A machine-learned model estimated all of the following values to approximate the stated functional; they are not calculations or measurements. Some random noise has been added.

For a system consisting of Li at an interstitial site at the interface of SiGe3(001) with an overlayer of amorphous Hf0.7Ga0.3O1.85 (remark: an idealized interface; a learned potential made the glass), the ML-predicted r2SCAN interface segregation energy is -1.85 eV.
In the case of one B atom in place of a host Ge atom at the interface of Ge(110) with an overlayer of CaSi (remark: an idealized interface), the dopant segregation energy (positive if the dopant prefers the semiconductor interior to every interface site) from ML-predicted r2SCAN is -0.2 eV.
With exchange and correlation described by ML-predicted HSE06, the interstitial trapping energy (energy before capture minus energy after, neutral charge states throughout) for an extra Na atom between lattice sites attached to a vacant site bordered by one Zn in substitutional positions in silicon is 2.5 eV.
Property: separation energy per unit area (after relaxation, impurity kept on the side that minimizes the energy); system: Au(001) on Si-ended FeSi-type CoSi(111) with 5.3 atoms of H per square nanometre trapped beneath the film (remark: this method has passed no lab check, and failed one on pairs that react); ML-predicted r2SCAN+rVV10 value: 2.3 J/m².
If you need the binding energy (separated minus paired, all defects neutral) for a defect pair in rock-salt MgO with an extra Cu atom between lattice sites next to a single Mg vacancy, ML-predicted HSE06 gives 8.40 eV.
The binding energy (neutral pair relative to its separate neutral parts, positive if bound) obtained with ML-predicted HSE06 for Ca on the Si sublattice immediately neighbouring a single Ta atom replacing Si in SiGe is 1.3 eV.
The binding energy obtained with ML-predicted HSE06 for the nearest-neighbour pair of an interstitial vanadium atom and the Co_Si substitutional defect in SiGe, ordered as zinc blende (the real alloy is random) (remark: all defects neutral) is 2.4 eV.
This section concerns one In atom in place of a host La atom directly beside the Fe_i defect in rhombohedral LaAlO3 (remark: all defects neutral), whose defect-pair binding energy in ML-predicted HSE06 is about 2.6 eV.
